All values below are estimates from a machine-learned model of what the named method would give, not calculations or measurements. Some random noise has been added.

When a vacancy whose nearest neighbours include three As and one In in germanium (Ge) (remark: all defects neutral) is treated with ML-HSE06, the total vacancy-dopant binding energy is 5.2 eV.
Next is the complex formed by the niobium interstitial and the sodium interstitial in zinc-blende Si0.5Ge0.5 (No. 216, an ordered alloy), where ML-HSE06 puts the Eb (> 0 is attractive) for neutral defects at 1.06 eV.
This section concerns a Br dopant on a Ge site next to an O interstitial (Br_Ge–Oᵢ) in zinc-blende Si₀.₅Ge₀.₅ (F4̄3m, an ordered alloy), whose pair binding energy (> 0 is attractive) for neutral pair from neutral constituents in ML-HSE06 is 2.8 eV.
Here the E<sub>bind</sub> (positive if bound) for neutral pair from neutral constituents for a Zr–S defect pair (Zr<sub>i</sub>–S<sub>i</sub>) in zincblende Si<sub>0.5</sub>Ge<sub>0.5</sub> (F-43m, #216, ordered alloy structure) is given by ML-HSE06 as about 1.64 eV.
Property: E_bind (neutral pair from neutral constituents, positive if bound); system: the (Te_Ge + Ag_i) complex in germanium; ML-HSE06 value: about 0.5 eV.
For the Zr interstitial trapped by a vacancy whose nearest neighbours include four N in α-germanium (remark: all defects neutral), the incremental interstitial binding energy at the ML-HSE06 level of theory is 3.2 eV.
With the ML-HSE06 functional, the binding energy (positive if they attract) (between neutral defects) for a Nb interstitial adjacent to a Zr interstitial in zinc blende SiGe (atomically ordered alloy) works out to 1.4 eV.
The binding energy (neutral defects, positive = bound) that ML-HSE06 assigns to $\mathrm{Zn_{Ge}}$–$\mathrm{Ti_{i}}$ in diamond-cubic Ge (Fd$\bar{3}$m, no. 227) is 1.63 eV.
As for the S2GeV complex in diamond cubic Si, the overall cluster binding energy (all species neutral, positive when more stable than the fully separated parts) with ML-HSE06 comes out at 5.9 eV.
For Ru at an interstitial site added to a vacancy decorated with two Bi on adjacent substitutional sites in Si, the ML-HSE06 attachment energy (one extra neutral interstitial joining a neutral cluster, positive if bound) is 2.4 eV.
Property: binding energy E$_{b}$ (neutral defects, positive if bound); system: Sc on Ge's site next to interstitial C in zinc-blende SiGe (F-43m, an ordered alloy); ML-HSE06 value: 2.7 eV.
Turning to H on Si's site next to Se on Si's site in diamond cubic Si (Fd-3m), the ML-HSE06 binding energy Eb for neutral defects (isolated defects minus complex) amounts to 2.85 eV.
Modelling a Mn interstitial defect paired with a Ti interstitial defect in diamond cubic silicon (Fd3̄m) with ML-HSE06, one finds that the binding energy Eb (energy cost of separating the pair) for neutral defects is 1.3 eV.
As for Ag on Si's site next to interstitial Fe in diamond cubic Si (Fd-3m), the binding energy (neutral pair from neutral constituents, energy cost of separating the pair) with ML-HSE06 comes out at about 1.6 eV.
Applied to the Au interstitial held at a vacant site bordered by three Sn in substitutional positions in diamond-cubic Ge (Fd-3m), ML-HSE06 gives the incremental binding energy (separate cluster and interstitial minus the combined complex, all neutral) as about 3.2 eV.
The ML-HSE06 result for the binding energy E_b (neutral defects, isolated defects minus complex) of a Ni–Ni defect pair (Ni_i–Ni_i) in α-germanium is 1.1 eV.
The ML-HSE06 functional places the interstitial detachment energy (cost of moving the added interstitial far from the cluster, all species neutral) for the dopant-decorated vacancy Se4V in diamond cubic silicon with an interstitial Ag atom attached at 1.6 eV.
